Panel (b): SmMgBr$_5$, room-temperature ML-estimated formation enthalpy -2.04 eV/atom.